EuNi2As2 [P4/nmm], As and Ni on each other's sites, charge: 0 / ML-r2SCAN meta-GGA / close anti-site pair energy 2.00 eV
Be3Pt2Ni [No. 164], (01-11)-oriented surface / ML-r2SCAN meta-GGA / specific surface energy 2.09 J m⁻²
Pd3Sr2Ge [No. 166], (10-11)-oriented surface / ML-r2SCAN meta-GGA / specific surface energy 0.77 J m⁻²
SiGe(001)/YH2 interface / ML-r²SCAN with HSE06 band edges (remark: this method failed a lab check) / Schottky barrier height for electrons 0.33 eV